Machine-learning estimates, not calculations

Task: estimate the surrogate r²SCAN+rVV10 result for HfTe5 (010) on top of Si (111) (remark: this method failed a lab check: work of separation).
Answer: work of interfacial separation 0.9 J m⁻²

Task: estimate the surrogate r²SCAN+rVV10 result for WN (10-10) on top of La2O2Te (102) (remark: this method failed a lab check: work of separation).
Answer: work of interfacial separation 0.7 J m⁻²

Q: What does surrogate r²SCAN+rVV10 give for SrNb4O6 (001) on top of Ba3MgNb2O9 (10-12) (remark: this method failed a lab check: work of separation)?
A: The work of interfacial separation is 1 J m⁻².

Task: estimate the surrogate r²SCAN+rVV10 result for Pnma SrHfO3(010) on Ibam SiSe2(010).
Answer: work of interfacial separation 0.4 J m⁻²